{"formula": "TiN(110)/SnS₂ monolayer junction", "xc": "ML-r2SCAN+rVV10 with HSE06 band edges", "remark": "this method failed a lab check", "electron barrier [eV]": 0.42}
{"formula": "interface of InP with In₀.₆₈₇₅Ga₀.₃₁₂₅As₀.₂₅P₀.₇₅ on a (001) InP substrate", "xc": "ML-HSE06+SOC", "remark": "this method failed a lab check", "electron barrier from the first layer into the second [eV]": -0.05}
{"formula": "YRh₂Ge₂(101) surface", "sg": "I4/mmm", "xc": "ML-r²SCAN", "work function [eV]": 3.70}
{"formula": "cubic double perovskite strontium aluminum niobate(311) surface", "xc": "ML-r²SCAN", "surface energy [J/m²]": 1.52}
{"formula": "Mg₃NiIn", "sg": "F4̄3m", "xc": "ML-r²SCAN", "bulk modulus [GPa]": 61}
{"formula": "GaSb₃SeS₃Br₄", "sg": "P4₁", "xc": "ML-HSE06", "estimated band gap [eV]": 2.51}
{"formula": "AgAsO₃", "sg": "Pnma", "xc": "ML-r²SCAN", "mean electron mass [electron masses]": 0.34}
{"formula": "amorphous Ta53Ca47", "xc": "ML-r²SCAN", "remark": "a learned potential made the glass; the modulus is about 15% above a fully relaxed glass's", "Young's modulus [GPa]": 35.8}